Estimated by a model fitted to DFT

compound & theory & remark & work of interfacial separation [J m-2] \\
\hline
FeCo(110)/CuAlTe$_{2}$(110) interface & ML-r²SCAN+rVV10 & this method failed a lab check: work of separation & 1.9 \\
Ru(10$\bar{1}$1)/Hf$_{3}$Ge$_{2}$(110) interface & ML-r²SCAN+rVV10 & - & 5.6 \\
NbO(100)/Sc$_{2}$O$_{2}$S(0001) interface & ML-r²SCAN+rVV10 & this method failed a lab check: work of separation & 2.3 \\
Co$_{2}$FeAl(110)/YAg(100) interface & ML-r²SCAN+rVV10 & - & 3.3 \\
RuGa$_{2}$(001)/LaCuOS(102) interface & ML-r²SCAN+rVV10 & - & 1.2 \\
V$_{2}$GaC(0001)/hexagonal NbN(10$\bar{1}$0) interface & ML-r²SCAN+rVV10 & - & 4.8 \\
Tm(0001)/Ti$_{2}$O(01$\bar{1}$1) interface & ML-r²SCAN+rVV10 & - & 2.7 \\
TiRe(100)/BaTe(100) interface & ML-r²SCAN+rVV10 & this method failed a lab check: work of separation & 1.5 \\
AgBr(110)/AgGaTe$_{2}$(101) interface & ML-r²SCAN+rVV10 & - & 0.5 \\
YbSi$_{2}$(11$\bar{2}$0)/V(100) interface & ML-r²SCAN+rVV10 & - & 3.6 \\
ScGe$_{2}$(010)/Bi$_{2}$S$_{3}$(100) interface & ML-r²SCAN+rVV10 & this method failed a lab check: work of separation & 1.5 \\
NiSb(10$\bar{1}$1)/Ir$_{2}$P(111) interface & ML-r²SCAN+rVV10 & - & 2.9 \\